Formula	Space group	System	Functional	Remark	Result
P4/mmm MnGa(001) on Fm-3m NdTe(100)	-	-	ML-r2SCAN+rVV10	this method failed a lab check	work of separation 1.7 J/m²
BaAgZnO3	P21/c	(111) surface, from the bulk band edges	ML-HSE06	-	ionization potential 5.4 eV
NaSr(HPO4)F	Pnma	-	ML-r2SCAN and r2SCAN+rVV10	-	electronic permittivity 2.4
RbAgS4	P2_12_12_1	Cl_S defect	ML-r2SCAN+rVV10 with HSE06 band edges	further charges may be stable	transition level above valence band (+1/0) 0.7 eV
scandium monosulfide (100) on a CaMg2Bi2(10-11) substrate	-	-	ML-r2SCAN+rVV10	this method failed a lab check	work of separation 0.6 J/m²
V5GeSi2	Fmmm	(111) surface	ML-r2SCAN	-	work function 4.2 eV
Ti8C5(0001)/praseodymium oxysulfide (01-11) stack	-	-	ML-r2SCAN+rVV10 with HSE06 band edges	this method failed a lab check; 4f levels left out	electron barrier 0.5 eV
Ni2NbGa(110) surface	Fm-3m	-	an ML model of the study of adsorption in HSE06 (starting from r2SCAN's structures)	-	adsorption energy of O by HSE06 -1.9 eV